Machine-learning estimates, not calculations

A lithium–tantalum defect pair (Li_i–Ta_Ga) in GaN was studied in ML-HSE06 hybrid DFT (remark: shallow levels aren't counted), where its (+/2+) CTL above the VBM equals 2.4 eV.
Within ML-HSE06 hybrid DFT, an yttrium–gallium defect pair (YCa–GaF) in fluorite CaF2 (remark: shallow levels aren't counted) is found to have a (2-/0) CTL above the VBM of 9.08 eV.
Within ML-HSE06 hybrid DFT, a lithium–carbon defect pair (Li_i–C_O) in C-type Y2O3 (remark: shallow levels aren't counted) is found to have a (+/3+) CTL above the VBM of 2.72 eV.
A vacancy of Se next to interstitial Be in zinc-blende ZnSe (F-43m) was studied in surrogate HSE06 hybrid DFT (remark: shallow levels aren't counted), where its (2+/4+) CTL above the VBM equals 0.23 eV.
Within ML-predicted HSE06 hybrid DFT, Nb on Si's site next to interstitial vanadium (V, which isn't a vacancy) in alpha-quartz SiO2 (P3221) (remark: shallow levels aren't counted) is found to have a (+/2+) CTL above the VBM of 3.07 eV.
Within ML-HSE06 hybrid DFT, a sulfur–phosphorus defect pair (SO–PGa) in beta-Ga2O3 (No. 12) (remark: shallow levels aren't counted) is found to have a (0/2+) CTL above the VBM of 3.49 eV.
Within ML-HSE06 hybrid DFT, a vacancy–cadmium defect pair (VB–CdB) in h-BN (remark: shallow levels aren't counted) is found to have a (2-/-) CTL above the VBM of 3.75 eV.
Within ML-estimated HSE06 hybrid DFT, a titanium–silicon defect pair (TiO–SiTi) in anatase TiO2 (No. 141) (remark: shallow levels aren't counted) is found to have a (+/2+) CTL above the VBM of 3.32 eV.
Within surrogate HSE06 hybrid DFT, a nitrogen–lanthanum defect pair (NO–LaGe) in quartz-type GeO2 (remark: shallow levels aren't counted) is found to have a (0/+) CTL above the VBM of 2.31 eV.
Within ML-predicted HSE06 hybrid DFT, interstitial H next to interstitial Ni in 2H-WS2 (P63/mmc) (remark: shallow levels aren't counted) is found to have a (-/0) CTL above the VBM of 1.22 eV.
Within ML-predicted HSE06 hybrid DFT, a complex of a vanadium interstitial defect and yttrium on the hafnium site in ferroelectric orthorhombic HfO2 (remark: shallow levels aren't counted) is found to have a (2+/3+) CTL above the VBM of 0.24 eV.
Within ML-HSE06 hybrid DFT, a chromium–vacancy defect pair (Cr_i–V_Sn) in cassiterite (SnO2) (remark: shallow levels aren't counted) is found to have a (0/+) CTL above the VBM of 1.4 eV.
A copper–iron defect pair (Cu_i–Fe_La) in hexagonal La2O3 (No. 164) was studied in ML-HSE06 hybrid DFT (remark: shallow levels aren't counted), where its (2+/3+) CTL above the VBM equals 0.63 eV.
A cobalt–vacancy defect pair (Co_i–V_C) in cubic diamond (C) was studied in ML-HSE06 hybrid DFT (remark: shallow levels aren't counted), where its (2-/-) CTL above the VBM equals 4.88 eV.
Sc on C's site next to interstitial O in 4H-SiC (P63mc) was studied in ML-estimated HSE06 hybrid DFT (remark: shallow levels aren't counted), where its (+/2+) CTL above the VBM equals 0.59 eV.
A chromium–lithium defect pair (Cr_i–Li_La) in rhombohedral perovskite LaAlO3 was studied in ML-HSE06 hybrid DFT (remark: shallow levels aren't counted), where its (2+/3+) CTL above the VBM equals 0.26 eV.
Within ML-predicted HSE06 hybrid DFT, a copper–beryllium defect pair (CuAl–BeAl) in corundum (Al2O3) (remark: shallow levels aren't counted) is found to have a (+/2+) CTL above the VBM of 0.29 eV.
Within ML-HSE06 hybrid DFT, a sodium–phosphorus defect pair (Na_i–P_Si) in zincblende SiGe (ordered alloy phase) (remark: shallow levels aren't counted) is found to have a (0/2+) CTL above the VBM of 0.82 eV.
Within surrogate HSE06 hybrid DFT, B on Si's site next to interstitial Fe in β-Si3N4 (P63/m) (remark: shallow levels aren't counted) is found to have a (0/+) CTL above the VBM of 1.51 eV.
A phosphorus–carbon defect pair (PSi–CHf) in zircon-type HfSiO4 was studied in ML-HSE06 hybrid DFT (remark: shallow levels aren't counted), where its (3-/-) CTL above the VBM equals 5.54 eV.
A lutetium–lithium defect pair (LuAl–LiAl) in AlN was studied in ML-predicted HSE06 hybrid DFT (remark: shallow levels aren't counted), where its (-/0) CTL above the VBM equals 1.17 eV.
B on Be's site next to N on O's site in wurtzite BeO (P63mc) was studied in estimated HSE06 hybrid DFT (remark: shallow levels aren't counted), where its (0/+) CTL above the VBM equals 1.29 eV.
A beryllium–boron defect pair (Be_i–B_Si) in Si was studied in surrogate HSE06 hybrid DFT (remark: shallow levels aren't counted), where its (-/0) CTL above the VBM equals 0.96 eV.
A fluorine–arsenic defect pair (FO–AsO) in MgO was studied in surrogate HSE06 hybrid DFT (remark: shallow levels aren't counted), where its (0/+) CTL above the VBM equals 2.62 eV.